Machine-learning estimates, not calculations

[ML-r2SCAN+rVV10] Cmcm ZrSi(001) on Pm-3n V3Sn(100): work of separation = 3.79 J m⁻²
[ML-r2SCAN+rVV10] Si(100) (Fd3̄m) on top of PdSe₂(001) (Pbca): work of separation = 1.16 J m⁻²
[ML-r2SCAN+rVV10] Ti₃AlC(100) (Pm3̄m) on top of Ac(111) (Fm3̄m): work of separation = 2.12 J m⁻²
[ML-r2SCAN+rVV10] Au(110) (Fm3̄m) on top of AgSbF₆(110) (Ia3̄) (remark: this method failed a lab check: work of separation): work of separation = 0.72 J m⁻²
[ML-r2SCAN+rVV10] CuZn(110)/Nb₂C(011̄1) stack (remark: this method has passed no lab check, and failed one on pairs that react): work of separation = 2.99 J m⁻²
[ML-r2SCAN+rVV10] ZrN(100) (Fm3̄m) on top of TbMg(110) (Pm3̄m): work of separation = 1.91 J m⁻²
[ML-r2SCAN+rVV10] Fe₃Al₂Si₄(010) (Cmcm) on top of PtGe₂(110) (Pnnm): work of separation = 2.46 J m⁻²
[ML-r2SCAN+rVV10] RbCaF₃(110) (Pm3̄m) on top of CaZrO₃(100) (Pnma): work of separation = 1.18 J m⁻²
[ML-r2SCAN+rVV10] Pb(110) (Fm3̄m) on top of Y₂BiO₂(103) (I4/mmm): work of separation = 0.73 J m⁻²
[ML-r2SCAN+rVV10] HfRu(111) (Pm3̄m) on top of Pd₃Te₂(021) (Cmcm): work of separation = 3.6 J m⁻²
[ML-r2SCAN+rVV10] KMgH₃(110) (Pm3̄m) on top of NaBr(100) (Fm3̄m): work of separation = 0.41 J m⁻²
[ML-r2SCAN+rVV10] F-43m InAs(110) on Fd-3m Lu2Sn2O7(110): work of separation = 0.74 J m⁻²
[ML-r2SCAN+rVV10] YNi₂(111) (Fd3̄m) on top of BN(0001) (P6₃/mmc) (remark: this method failed a lab check: work of separation): work of separation = 1.13 J m⁻²
[ML-r2SCAN+rVV10] Be(0001) on PbO(001) (litharge structure) (remark: this method failed a lab check: a work of adhesion's change between two substrates): work of separation = 0.41 J m⁻²
[ML-r2SCAN+rVV10] HfRu(100) (Pm3̄m) on top of RuTe₂(100) (Pa3̄) (remark: this method failed a lab check: work of separation): work of separation = 2.89 J m⁻²
[ML-r2SCAN+rVV10] ScGe(010) (Cmcm) on top of Hf(0001) (P6₃/mmc): work of separation = 2.69 J m⁻²